These calculated values have been blurred a little, so none is exact.

System: gallium diffusing interstitially in GeO2 (P42/mnm, #136, rutile, +3 charge state); functional: approximate HSE06; E_mig along [0 0 1]: about 0.07 eV.
Method: approximate HSE06 + SOC; property: conduction band offset Ec(AlAs0.8125P0.1875) − Ec(Al0.5Ga0.5As); structure: Al0.5Ga0.5As/AlAs0.8125P0.1875 on GaAs(001); value: about -0.4 eV.
Here the conduction band offset Ec(WTe2) − Ec(Mo0.75W0.25Se2) for a bilayer with WTe2 on top of Mo0.75W0.25Se2 is given by approximate r²SCAN+rVV10 with HSE06 band edges as 0.61 eV.
In this work, the relative energy (As site in bulk-like GaAs vs. main interface site) for P in place of As at the interface of AlAs on GaAs(001) (1.56×10¹⁴ per cm²) at the approximate HSE06 level is about 0.1 eV.
Method: approximate HSE06; property: pair binding energy (neutral pair from neutral constituents, positive if bound); structure: the strontium-magnesium pair (Sr_Hf–Mg_Hf) in monoclinic HfO2 (remark: the host may rearrange around Mg_Hf–Sr_Hf(0); the host may rearrange around Sr_Hf(0)); value: 0.64 eV.
For Ca on Hf's site next to Si on Hf's site in monoclinic HfO2 (P21/c) (remark: the host may rearrange around Ca_Hf–Si_Hf(+1); a lower state of Ca_Hf–Si_Hf(+1) may be missing; the host may rearrange around Ca_Hf(0)), we find the approximate HSE06 pair binding energy (Ca_Hf (q = 0) + Si_Hf (q = +1) → (Ca_Hf–Si_Hf) (q = +1), positive if bound) to be 1.45 eV.
According to approximate HSE06 + SOC, the valence band offset Ev(Al0.6875Ga0.3125As0.75Sb0.25) − Ev(In0.25Ga0.75As0.625Sb0.375) for the Al0.6875Ga0.3125As0.75Sb0.25/In0.25Ga0.75As0.625Sb0.375 heterojunction, coherently strained to (001)-oriented InP equals about -0.36 eV.
Property: Schottky barrier height for electrons; system: the cubic ScB12(110)/rhombohedral ZnPtF6(01-12) interface (remark: this method failed a lab check: a barrier's change between two metals on one substrate); approximate r²SCAN+rVV10 with HSE06 band edges value: 2.0 eV.
Method: approximate r2SCAN; property: segregation energy from bulk GaAs; structure: a substitutional Zn impurity (Al or Ga site) at the Al0.5Ga0.5As/GaAs(001) interface (0.78×10¹⁴ per cm²); value: about 0.00 eV.
Result for a GaSe(0001) [P63/mmc]/rhombohedral MoS2(0001) junction, approximate r²SCAN+rVV10 with HSE06 band edges level, conduction band offset Ec(GaSe) − Ec(MoS2): 0.63 eV.
When aluminum-vacancy-assisted migration of aluminum-site tungsten in Al is treated with approximate r2SCAN, the diffusivity activation energy EA is 3.90 eV.
